These notes report only estimates from a machine-learned model of what the named methods would give, not calculations or measurements. Some random noise has been added.

The estimated DFT-r2SCAN prediction for the work of separation (relaxed separated slabs minus the joined interface, per unit area, with the impurity on its preferred side) of the Nb(110)-on-NbB(111) interface carrying an amount of F equivalent to 0.19 ML (remark: not checked against measurements) is 3.4 J m-2.
According to estimated DFT-r2SCAN, the separation energy per unit area (after relaxation, impurity kept on the side that minimizes the energy) for the interface between Fe(110) and PdCoO2(01-12) containing 13.9 atoms of Cl per square nanometre (remark: not checked against measurements) equals about 0.6 J m-2.
Within the estimated DFT-r2SCAN approximation, the work of separation for a film of Co(0001) on Ta-terminated tungsten carbide-structured TaN(10-11) with 5.1e14 Al atoms per square centimetre at the interface (remark: not checked against measurements) takes the value 3.7 J m-2.
In estimated DFT-r2SCAN, the work of separation (relaxed, with the impurity staying on whichever surface gives the lower energy) associated with a film of CoAl(110) on MoB2(10-14) with 4.3e14 atoms/cm² of H at the interface (remark: not checked against measurements) is 2.6 J m-2.
Result for the Sb(0001)/W2B(101) interface with 12.8 Mg atoms per square nanometre (remark: not checked against measurements), estimated DFT-r2SCAN level, relaxed film-substrate work of separation: 1.23 J m-2.
The estimated r2SCAN+rVV10 result for the relaxed work of adhesion of Ca(001) in contact with ReB2(11-20) across an interface containing 8.9e14 atoms/cm² of F (remark: this method has passed no lab check, and failed one on pairs that react) is 2.8 J m-2.
Turning to the AgMg(110)/baddeleyite-structured ZrO2(111) boundary decorated with B at a dose of 7.4e14 cm^-2 (remark: not checked against measurements), the estimated DFT-r2SCAN relaxed separation energy per unit area amounts to about 0.8 J m-2.
The estimated DFT-r2SCAN functional places the relaxed film-substrate work of separation for the Cr(110)/N-terminated ε-TaN-structured TaN(11-21) junction incorporating O at 0.17 monolayer coverage (remark: not checked against measurements) at 3.1 J m-2.
We consider Re(0001)/YVO4(100) with S at a dose of 1.1e15 cm^-2 between film and substrate (remark: not checked against measurements), for which the estimated DFT-r2SCAN work of separation after relaxation is 0.0 J m-2.
For the relaxed work of separation (impurity left on the energetically preferred surface) for Mo(110) on polar orthorhombic hafnia-structured ZrO2(210) with 6.9 atoms of O per square nanometre where the two meet (remark: not checked against measurements), the estimated DFT-r2SCAN value is 1.1 J m-2.
System: Rh(111) bonded to ZrSiO4(100) with 1.0e15 Cl atoms per square centimetre in between (remark: not checked against measurements); functional: estimated DFT-r2SCAN; separation energy per unit area (after relaxation, impurity kept on the side that minimizes the energy): 0.0 J m-2.
The estimated r2SCAN+rVV10 result for the relaxed work of separation of the Pt(111)/La2O3(0001) stack with B at 2/3 monolayer coverage between the layers (remark: this method failed a lab check: a work of adhesion's change between two substrates) is about 2.4 J m-2.
Next is the Pt(001)/Sr-terminated SrHfO3(101) stack with 12.1 Cl atoms per square nanometre between the layers (remark: this method failed a lab check: a work of adhesion's change between two substrates), where estimated r2SCAN+rVV10 puts the relaxed film-substrate work of separation at 1.40 J m-2.
